Learned estimates of DFT results for materials that may not exist (not calculations).

CuTi2GeTe4 (I-4) by ML-r2SCAN+rVV10 => plasma frequency 1.37 eV
amorphous Y51Si26Al23 oxide by ML-HSE06 hybrid DFT (remark: a learned potential made the glass) => estimated bandgap energy with band tails included 5.47 eV
Li₄IrIn₂ intermetallic (R-3m, no. 166) by ML-r2SCAN, quasi-harmonic to first order => αV/3 at 300 K (r2SCAN) 25.4 ppm/°C
ZrNi2Ga2 (C2/m) by ML-r2SCAN meta-GGA => plasma frequency 4.28 eV
CrVO₂ (chromium vanadium oxide) (P23, no. 195) by ML-r2SCAN+rVV10 => shear modulus 82 GPa
MnAlN (manganese aluminum nitride) (P6₃mc, no. 186) by ML-r2SCAN meta-GGA => shear modulus 83 GPa
Ga2AsTe (P-3m1) by ML-r2SCAN+rVV10 => effective mass of a hole (m*h) 0.274 m0
Ta₄Ge₂₃Se₇₃ glass (at.%) by ML-r2SCAN with HSE06's shift (remark: a learned potential made the glass; this method failed a lab check) => estimated Tauc band gap 1.72 eV
cubic LaNi₂ (110)/sillenite Bi₁₂GeO₂₀ (110) by ML-r2SCAN+rVV10 (remark: this method failed a lab check) => work per unit area to separate the interface into two free surfaces 2.78 J/m2
TlBeScS3 (Cmcm) by ML-r2SCAN+rVV10 => electron effective mass 0.90 m0
rhombohedral PdCoO₂ (01-12)/rhombohedral SrCN₂ (01-12) by ML-r2SCAN+rVV10 (remark: this method failed a lab check) => work per unit area to separate the interface into two free surfaces 0.97 J/m2
NaVF6 (P-1) by ML-r2SCAN+U => effective mass of a hole (m*h) 12.3 m0
Y4TiGeO10 (P21) by ML-r2SCAN+U => bulk modulus B0 144 GPa
ErKS₂ (erbium potassium sulfide) (Pnma, no. 62), vacancy on the potassium sublattice, in the growth that favours it most by ML-r2SCAN with HSE06 band edges (remark: further charges may be stable) => formation energy (EF = Eg/2) -0.02 eV
rock-salt MgO (100)/rhombohedral Sr₃P₂O₈ (0001) heterointerface by ML-r2SCAN+rVV10 with HSE06 band edges => valence band lineup (film measured from the substrate) 0.67 eV
Mg₂Sc₇Ag₅Pt₇ intermetallic (P4/mmm, no. 123) by ML-r2SCAN meta-GGA => plasma frequency 4.38 eV
α-Al (111)/α-Ge₃N₄ (10-10) by ML-r2SCAN+rVV10 with HSE06 band edges (remark: this method failed a lab check) => barrier height ΦBn 1.52 eV
V3Si on ZnO(000-1) by ML-r2SCAN meta-GGA => interface energy E_int -1.26 J/m2
Cr(110) on Sr-ended SrSnO3(010) (orthorhombic perovskite structure) by ML-r2SCAN+rVV10 (remark: this method failed a lab check) => reversible work per unit area to separate the interface into two free surfaces 1.22 J/m2
Ca₃WN₄ (calcium tungsten nitride) (Pmn2₁, no. 31), oxygen substitutional on nitrogen, in the growth that favours it most by ML-r2SCAN with HSE06 band edges (remark: further charges may be stable) => formation energy (EF = Eg/2) 0.66 eV
Hf5ZrMo2C5 (R-3m) by ML-r2SCAN meta-GGA => bulk modulus B0 212 GPa
MgRe₂N₄ (magnesium rhenium nitride) (Pbcn, no. 60), neutral vacancy on the nitrogen sublattice, N-rich by ML-r2SCAN meta-GGA => defect formation enthalpy ΔHf 2.51 eV
Rh₄ZnGe₃ (rhodium zinc germanide) (Pmc2₁, no. 26) by ML-r2SCAN meta-GGA => shear modulus 67 GPa
amorphous La41Zr32Y27 oxide by ML-r2SCAN with HSE06's shift (remark: a learned potential made the glass; this method failed a lab check) => estimated Tauc band gap 5.22 eV
NdZrV₂O₆ (neodymium zirconium vanadium oxide) (P-1, no. 2), (2-30) surface by ML-r2SCAN meta-GGA (remark: 4f levels left out) => valence band maximum below the vacuum level 3.37 eV
La₃CSe₂ (111) surface (Fddd, no. 70) by ML-r2SCAN+rVV10 => work function 2.70 eV
Be4MoO7 (F-43m) by ML-r2SCAN meta-GGA => effective mass of a hole (m*h) 2.16 m0
TlMnPuO₆ (thallium manganese plutonium oxide) (P-31c, no. 163) by ML-r2SCAN meta-GGA => electron effective mass 4.8 m0
KPrErAuS₅ (010) surface (P-1, no. 2), from the bulk band edges by ML-r2SCAN meta-GGA (remark: 4f levels left out) => valence band maximum below the vacuum level 4.18 eV
1L-HfSe₂/Ir (111) interface by ML-r2SCAN+rVV10 => work of separation without relaxation 1.15 J/m2
interface of Ge₀.₆₂₅Si₀.₃₇₅ with Si₀.₃₁₂₅Ge₀.₅₆₂₅Sn₀.₁₂₅, coherently strained to (001)-oriented Si₀.₅₉Ge₀.₄₁ by ML-HSE06 + SOC (remark: this method failed a lab check) => conduction band lineup (second layer measured from the first layer) -0.05 eV
barium hexafluorohafnate (BaHfF₆) (Cmme, no. 67), potassium substitutional on barium, in the growth that favours it most by ML-r2SCAN with HSE06 band edges (remark: further charges may be stable) => formation energy (EF = Eg/2) -1.59 eV